Estimated by a model fitted to DFT

| Crystal | Case | Method | Remark | Result |
|---|---|---|---|---|
| monoclinic HfO2 | N_i interstitial beside an extra, interstitial lithium atom | surrogate HSE06 | shallow levels aren't counted | location of ε(0/-2) above the valence band edge 3.43 eV |
| α-Al2O3 | Ga on O's site next to In on Al's site | ML-estimated HSE06 | shallow levels aren't counted | 0/-1 level relative to the VBM 4.19 eV |
| α-quartz SiO2 | 1NN complex of one C atom in place of a host Si atom with the Se-on-O substitution | ML-HSE06 | shallow levels aren't counted | 0/-2 thermodynamic level (from VBM) 7.14 eV |
| monoclinic ZrO2 | complex of the O-on-Zr substitution and Hf occupying one Zr site at nearest-neighbour separation | estimated HSE06 | shallow levels aren't counted | transition level above valence band (-2/-3) 4.21 eV |